Neural-network predictions for materials that may not exist (not simulated directly)

With ML-r²SCAN+U on a learned potential's paths, we obtain for Zn migration by the interstitial mechanism in Zn2MnGe2O8 (C2/c) (charge: 2, path: the easiest) a barrier height for migration of 0.7 eV.
Calculations on Ag diffusing interstitially in stannite Ag₂CdSnS₄ (ion charge: 1, path: the easiest) with ML-r²SCAN on a learned potential's paths yield a barrier height for migration of 0.2 eV.